Surrogate-model predictions

formula, theory, remark, work of separation W_sep [J m⁻²]
Bi(0001) bonded to tetragonal zirconia-structured HfO2(101), ML-estimated r²SCAN+rVV10, this method failed a lab check: a work of adhesion's change between two substrates, 0.34
P6/mmm BaAg5(10-10) on P4/nmm PbClF(001), ML-estimated r²SCAN+rVV10, this method failed a lab check: work of separation, 0.86
Pm-3m NbIr3(111) on P42/mnm Ti2N(210), ML-estimated r²SCAN+rVV10, -, 4.68
Pmmn Cu3Ge(001) on Pmn21 Cu2MgSiSe4(010), ML-estimated r²SCAN+rVV10, this method failed a lab check: work of separation, 0.87
P6/mmm ThIr5(10-10) on I4/mmm Bi2O2Se(112), ML-estimated r²SCAN+rVV10, this method failed a lab check: work of separation, 2.45
Pm-3m CsAu(110) on Fm-3m PbSe(110), ML-estimated r²SCAN+rVV10, -, 0.73
Fd-3m LuRh2(100) on I222 Ag2BaSnSe4(001), ML-estimated r²SCAN+rVV10, this method failed a lab check: work of separation, 2.43
P63/mmc NiSb(10-10) on Cmcm LaRh(010), ML-estimated r²SCAN+rVV10, -, 2.1
Co(0001) bonded to PbWO4(001), ML-estimated r²SCAN+rVV10, this method failed a lab check: a work of adhesion's change between two substrates, 0.88
Pm-3n Nb3Ge(110) on I-42d SiO2(001), ML-estimated r²SCAN+rVV10, this method failed a lab check: work of separation, 2.72
Pa-3 CuS2(110) on Fm-3m Al(110), ML-estimated r²SCAN+rVV10, -, 2.6
I4/m Nb4N5(100) on I-42d CuInTe2(001), ML-estimated r²SCAN+rVV10, this method failed a lab check: work of separation, 1.48
P63/mmc Hf(10-10) on C2/m MgV2O6(10-1), ML-estimated r²SCAN+rVV10, this method failed a lab check: work of separation, 4.21
CuZn(110) bonded to PtCoO2(01−12), ML-estimated r²SCAN+rVV10, "this method has passed no lab check, and failed one on pairs that react", 2.33
P63/mmc Hf(0001) on R-3m B13C2(0001), ML-estimated r²SCAN+rVV10, -, 5.24
P63/mmc Lu(0001) on Pnma Ni2Si(001), ML-estimated r²SCAN+rVV10, -, 4.11